Neither calculated nor measured, every value below is a machine-learned model's estimate of what the named method would find. Some random noise has been added.

Estimated binding energy (cost of moving the two defects far apart, all species neutral) for one Bi atom in place of a host Hf atom next to interstitial Cu in HfO2 (P21/c) (ML-estimated HSE06): 1.3 eV.
We consider a layer of Sn(100) on a substrate of C-ended WC(0001) (tungsten carbide structure) with 8.5e14 atoms/cm² of N sandwiched between them (remark: not checked against measurements), for which the ML-estimated r2SCAN interfacial work of separation is 2.0 J/m².
The pair binding energy obtained with ML-estimated HSE06 for a single F atom replacing O adjacent to Fe at an interstitial site in InGaZnO4 (P2/m) (remark: all defects neutral) is about -0.3 eV.
Checked the ML-estimated HSE06 neutral-state binding energy for the 1NN complex of the As-on-Zn substitution with the Pd interstitial in zinc-blende ZnSe and got 1.79 eV.
For the first-neighbour pair formed by one vanadium atom in place of a host Ge atom and one H atom in an interstitial position in SiGe (remark: all defects neutral), the ML-estimated HSE06 pair binding energy is 1.52 eV.
In this work, the relaxed separation work for Sb(0001) bonded to TiSi2(001) (C54 structure) with 5.1 atoms of O per square nanometre in between (remark: not checked against measurements) at the ML-estimated r2SCAN level is about 0.3 J/m2.
